Neural-network predictions for materials that may not exist (not calculations)

crystal; symmetry; method; result
PbCa2SiTeSe3; Pmmm; ML-r²SCAN; cohesive energy 3.94 eV/atom
Al3Rh2Ru; P4/mmm; ML-r²SCAN; absorption of a small sphere in water (400 to 700 nm) 18.2 μm²/μm³
RbAgUCl6; R-3; ML-r2SCAN+U; distance to the next conduction band of its spin 0.02 eV
Ni4LaGe; C2/m; ML-r²SCAN; reflectance (633 nm) 60.7 %
Nb3CrCa4O12; Im-3m; ML-r2SCAN+U; density 4.76 g/cm³
SnGa4AsPO; P1; ML-r2SCAN and r2SCAN+rVV10; birefringence 0.313
IrNi2Sr; Cmc21; ML-r²SCAN; interband ε2 (1.5 eV) 25.1
Au20FeU2; I-42m; ML-r²SCAN; magnetic moment 0.001 μB per atom